Learned estimates of DFT results

an ML model of the study of adsorption in HSE06+D4 (starting from r2SCAN's structures) gives a (101)-oriented tetragonal Ir$_{2}$NiU surface in I4/mcm a H adsorption energy (HSE06+D4) of -0.87 eV. ML-r2SCAN+rVV10 predicts that amorphous AlBON (41.9 at.% Al, 4.1 at.% B, 23.7 at.% O and 30.2 at.% N) (remark: a learned potential made the glass) has a Young's modulus (Y) of 199 GPa.